None of the values below was calculated or measured; each is a machine-learned estimate of what the named method would yield. Some random noise has been added.

The neutral complex binding energy obtained with ML-predicted HSE06 for a pair of adjacent defects in WS2 (P63/mmc) comprising a single O interstitial and substitutional B on the W site is 1.3 eV.
The value we adopt for the ML-predicted r2SCAN relaxed separation energy per unit area of the Rh(111)/corundum-type Al2O3(0001) junction incorporating H at an areal density of 11.5 nm^-2 (remark: not checked against measurements) is about 0.6 J/m².
The predicted pairing energy (isolated neutral defects minus neutral pair, positive if bound) for a single F interstitial in the first coordination shell of the Mo_In substitutional defect in In0.5Ga0.5As, with In and Ga in alternate (001) planes (the real alloy is mostly random), using ML-predicted HSE06, is about 1.03 eV.
At the ML-predicted HSE06 level, the pair stabilization energy (energy saved by combining two neutral defects into a neutral complex) for the Li_i defect adjacent to a single S atom replacing Ge in SiGe, ordered as zinc blende (the real alloy is random) is 0.6 eV.
